# Properties predicted by machine learning for materials that may not exist (not first-principles results)

We ran ML-r2SCAN on the (21-2) face of Sr2LuMn2FeO9 (No. 1) and found that its surface energy per unit area is 1.4 J/m^2.
When SnZnO3 (No. 161) is calculated with ML-r²SCAN, quasi-harmonic to first order, the mean linear thermal expansion coefficient at 300 K from r2SCAN is 7 ppm/°C.